ML estimates for known or invented materials.

We ran ML-DFT-r2SCAN on Zn2MgGe2O7 (space group P-421m, No. 113) and found that its energy separation between the two highest valence bands is 0.000 eV.

When La2PdGa7 (space group P-4m2, No. 115) is calculated with ML-DFT-r2SCAN, the energy of cohesion is 3.87 eV per atom.

We ran ML-DFT-r2SCAN on Cr2SrSe4 (space group C2/m, No. 12) (at a temperature of 300 K) and found that its percentage of lattice thermal conductivity from wave-like tunnelling is 2.8.

When CaCoPd2 (space group P4/nmm) is calculated with ML-DFT-r2SCAN, the largest local spin moment inside an integration sphere is 2.21 μB.

When RbNaZnSnSe4 (space group Pm, No. 6) is calculated with ML-r2SCAN shifted to the HSE06 gap, the zero-frequency electronic birefringence Δn(0) is 0.145.

We ran ML-r2SCAN shifted to the HSE06 gap on BaZrF6 (space group R-3m, No. 166) and found that its refractive index for 589 nm light polarised normal to the c axis is 1.54.

We ran ML-DFT-r2SCAN on Ca2Sc2Al4AgRh (space group P4/mmm, No. 123) and found that its unscreened free-carrier plasma energy ħω_p is 3.37 eV.

When La3Sb (space group Pm-3m) is calculated with ML-r2SCAN+rVV10, the N(E_F) with SOC is 1.22 per eV per atom.